Learned estimates of DFT results for materials that may not exist (not calculations).

According to ML-r2SCAN with hybrid band edges, a-Ge0.7Er0.3O1.85 on single-layer molybdenum ditelluride (remark: a learned potential made the glass; this method failed a lab check; 4f levels left out) has an electron injection barrier of 0.5 eV.

At the ML-r2SCAN+rVV10 with HSE06 band edges level, a boron arsenide (110)/cubic cadmium sulfide (111)A stack shows a VBO (BAs − CdS) of 1.4 eV.

At the ML-r2SCAN with HSE06 band edges level, the point defect F_{O} in tri-alpha-PbO2-type zinc tantalate (remark: further charges may be stable) shows a (+/0) defect level above the top of the valence band of 4.4 eV.

According to ML-r2SCAN+rVV10, glassy Ta<sub>16.4</sub>La<sub>9</sub>Hf<sub>6.7</sub>O<sub>67.9</sub> (remark: a learned potential made the glass) has a mass density (ρ) of 7.8 g/cc.

According to ML-r2SCAN meta-GGA, tetragonal Hg3Pt6Ti2Zn10Zr3 (space group P4mm, #99) has a ħω_p (r²SCAN) of 3.4 eV.

According to ML-r2SCAN meta-GGA, orthorhombic intermetallic FeCo2Os (space group Cmcm, #63) has a ħω_p of 3.5 eV.

At the ML model of the study of adsorption in HSE06 (starting from r2SCAN's structures) level, the (111) surface of Ge5Se2 (space group C2/c) shows a HSE06 ΔE_ads(F) of -0.7 eV.

At the ML model of a dielectric-dependent hybrid+SOC level, the β-Al0.75Ga1.25O3/β-AlIn0.5Ga0.5O3 heterojunction grown on β-Al0.25Ga1.75O3(001) (remark: this method failed a lab check) shows a CBO (β-AlIn0.5Ga0.5O3 − β-Al0.75Ga1.25O3) of -0.5 eV.

At the ML-r2SCAN meta-GGA level, tetragonal intermetallic Ti2NiRh (space group P4/mmm, #123) shows a bulk modulus of 187 GPa.

At the ML-r2SCAN with HSE06's shift level, amorphous Ga42La58 (remark: a learned potential made the glass; this method failed a lab check) shows an estimated optical band gap (Tauc) of 2.1 eV.

At the ML-r2SCAN with HSE06 band edges level, Lu on H-terminated diamond(001) (remark: this method failed a lab check) shows a Schottky barrier to the conduction band of 4.1 eV.

At the ML-r2SCAN meta-GGA level, Fe7Rh2Al (space group P4/mmm) shows a ħω_p of 4.6 eV.